Machine-learning estimates

TcFe2InNb3Ti in P1, triclinic / ML-r²SCAN / stiffness coefficient c13 112 GPa
PuAcN2I in P21/m, monoclinic / ML-r2SCAN+rVV10 / stiffness coefficient c13 27 GPa
ZnMg4Se5 in P3m1, trigonal / ML-r2SCAN+rVV10 / stiffness coefficient c13 36 GPa
Sr3CrS5 in P63/mcm / ML-r2SCAN+rVV10 / stiffness coefficient c13 31 GPa
Ta5RhV2 in Amm2, orthorhombic / ML-r²SCAN / stiffness coefficient c13 165 GPa
PdRhNiFe in Pmmm, orthorhombic / ML-r²SCAN / stiffness coefficient c13 168 GPa
Al2ZnNi in Cm, monoclinic / ML-r²SCAN / stiffness coefficient c13 74 GPa
CuMn16Mg7C8O48 in P21, monoclinic / ML-r2SCAN+U and HSE06 / stiffness coefficient c13 86 GPa
CoMnAsO6 in P42nm, tetragonal / ML-r2SCAN+U / stiffness coefficient c13 151 GPa
Ca2La5Ge5P3Pd4 in P4mm, tetragonal / ML-r²SCAN / stiffness coefficient c13 53 GPa
Ag5RhY6 in Cmmm, orthorhombic / ML-r²SCAN / stiffness coefficient c13 61 GPa
Sr3InSb2O9 in P-3m1 / ML-r²SCAN / stiffness coefficient c13 96 GPa
SnScY in Pnma, orthorhombic / ML-r²SCAN / stiffness coefficient c13 36 GPa
MnW4Ta5 in P4/mmm, tetragonal / ML-r²SCAN / stiffness coefficient c13 175 GPa
Sn4Ga4Ba3 in Immm, orthorhombic / ML-r²SCAN / stiffness coefficient c13 23 GPa
Al7Y2Hf3 in R-3m, rhombohedral / ML-r²SCAN / stiffness coefficient c13 52 GPa
chromium phosphorus tetrasulfide (CrPS4) in C2/m, monoclinic / ML-r2SCAN+rVV10 / stiffness coefficient c13 9 GPa
LaSc5Al4 in P4/mmm / ML-r²SCAN / stiffness coefficient c13 58 GPa
C10H7Cl2NO in P-1, triclinic / ML-r2SCAN+rVV10 / stiffness coefficient c13 10 GPa
Sn8Mg2Sr5Se4 in Immm, orthorhombic / ML-r²SCAN / stiffness coefficient c13 26 GPa
K2CdGe2Se6 in Cc / ML-r²SCAN / stiffness coefficient c13 12 GPa
Ta3Ba2NaO9 in P-3m1, trigonal / ML-r²SCAN / stiffness coefficient c13 111 GPa
TiNa2O2S in C2/c, monoclinic / ML-r²SCAN / stiffness coefficient c13 31 GPa
Mo3Zn2O8 in C2/m, monoclinic / ML-r2SCAN+U / stiffness coefficient c13 127 GPa